amorphous Ge–Te–S (7 at.% Ge, 37 at.% Te and 56 at.% S); ML-r2SCAN with HSE06's shift (remark: a learned potential made the glass; this method failed a lab check); estimated Tauc gap: 0.93 eV
Td-MoTe2 contact to SnO monolayer; ML-r2SCAN+rVV10 with HSE06 band edges (remark: this method failed a lab check); n-type Schottky barrier height: 2.51 eV
Ba2CoLa3 (Pnma); ML-r²SCAN; formation energy from the elements: 0.07 eV atom⁻¹
HoCsS2(10-10) surface (P6_3/mmc); ML-r2SCAN+rVV10 (remark: 4f levels left out); IP: 4.36 eV
interface of In0.5Ga0.5As0.9375Sb0.0625 with In0.3125Al0.6875As0.3125Sb0.6875 on a (001) InAs substrate; ML-HSE06+SOC (remark: this method failed a lab check); valence band offset E_v(first layer) − E_v(second layer): 0.00 eV
interface of In0.3125Ga0.6875As0.125Sb0.875 with AlAsSb (Sb fraction 0.875) on a (001) InP substrate; ML-HSE06+SOC (remark: this method failed a lab check); valence band offset E_v(first layer) − E_v(second layer): 0.57 eV
moncheite (PtTe2), Pt/Te site exchange, charge: 0; ML-r2SCAN+rVV10; energy required to interchange two atoms on nearby lattice sites: 2.39 eV
Zr3Te (Cmcm), (010) surface; ML-r2SCAN+rVV10; surface energy σ: 1.28 J m-2
Sc3Ti2N4 (C2/m); ML-HSE; estimated bandgap energy: 0.00 eV
MgS (P6_3mc), selenium incorporated on the sulfur sublattice; ML-DD-RSH-CAM (remark: further charges may be stable); (1+/0) level relative to the valence band maximum: 0.96 eV
amorphous Si–C–Te (32 at.% Si, 56 at.% C and 12 at.% Te, ρ = 1.640 g/cm³); ML-r2SCAN+rVV10 (remark: a learned potential made the glass); elastic modulus (E): 73 GPa
interface of KTaO3 with LaAl0.5Sc0.5O3 on a (001) PbZr0.75Ti0.25O3 substrate; an ML model of a dielectric-dependent hybrid+SOC (remark: this method failed a lab check); valence band offset E_v(first layer) − E_v(second layer): 0.09 eV
InSc3O (Pm-3m), In/Sc site exchange, charge: 0; ML-r²SCAN; energy required to interchange two atoms on nearby lattice sites: 4.22 eV
PdZnMn5La9 (R3); ML-r²SCAN; free-carrier plasma frequency: 1.43 eV
amorphous Si-Sr-Ta-O-N (cation ratio Si:Sr:Ta = 66:19:15, N/(N+O) = 0.26); ML-r²SCAN (remark: a learned potential made the glass); estimated bandgap with tail states: 2.87 eV
Ni2TiMg3(3 1 0) surface (Fd-3m); ML-RPBE; E_ad of H using RPBE: -0.63 eV
NbN(100) contact to MoSe2 monolayer; ML-r2SCAN+rVV10; unrelaxed W_sep: 1.05 J m-2
amorphous Y0.8Si0.2O0.64N0.64 on 4H-SiC; ML-r2SCAN with hybrid band edges (remark: a learned potential made the glass; this method failed a lab check); conduction band offset E_c(insulator) − E_c(semiconductor): 0.06 eV
SrSn0.75Ti0.25O3/BiInO3 on PbSnO3(001); an ML model of a dielectric-dependent hybrid+SOC (remark: this method failed a lab check); conduction band offset E_c(second layer) − E_c(first layer): -0.36 eV
β-In0.5Ga1.5O3/β-Al1.5Ga0.5O3 on β-Ga2O3(−201); an ML model of a dielectric-dependent hybrid+SOC (remark: this method failed a lab check); conduction band offset E_c(second layer) − E_c(first layer): 1.39 eV
Li4C3(1 0 -2) surface (C2/m); ML-r²SCAN; surface energy σ: 0.57 J m-2
SnGa4Zn2ZrN8(2 3 0) surface (Pmn2_1); ML-r²SCAN; surface energy σ: 1.57 J m-2
Mo-terminated CuAl2-type Mo2B(001) with a Pb(001) overlayer; ML-r2SCAN+rVV10 (remark: this method failed a lab check); interface separation energy: 2.49 J m-2
ZnS0.4375Se0.5625/In0.375Ga0.625As0.0625P0.9375 on GaAs(001); ML-HSE06+SOC (remark: this method failed a lab check); valence band offset E_v(first layer) − E_v(second layer): -0.63 eV
AlAs0.625Sb0.375/Al0.625Ga0.375As0.5Sb0.5 on AlAs0.625Sb0.375(001); ML-HSE06+SOC (remark: this method failed a lab check); valence band offset E_v(first layer) − E_v(second layer): -0.25 eV
amorphous Si-Hf-Al-O-N (cation ratio Si:Hf:Al = 60:30:10, N/(N+O) = 0.44); ML-r²SCAN (remark: a learned potential made the glass); static relative permittivity: 10.6
RuCo7Sc4La (P4/mmm); ML-r²SCAN; formation energy from the elements: -0.17 eV atom⁻¹
interface of β-(In0.125Ga0.875)2O3 with β-(Al0.375Ga0.625)2O3 on a (001) β-Al0.5In0.5GaO3 substrate; an ML model of a dielectric-dependent hybrid+SOC (remark: this method failed a lab check); conduction band offset E_c(second layer) − E_c(first layer): 0.68 eV
AlN(000-1)/Ni2Ga3 interface; ML-r²SCAN; interfacial energy: 2.15 J m-2
MoMgSe4 (I4_1/a); ML-r²SCAN; static k value: 14.4
Pb(110) contact to MoSi2N4 monolayer; ML-r2SCAN+rVV10 with HSE06 band edges (remark: this method failed a lab check); n-type Schottky barrier height: 0.12 eV
Pt3CoFe (P2_1/m), neutral cobalt vacancy, Co-rich limit; ML-r²SCAN; E_f: 1.34 eV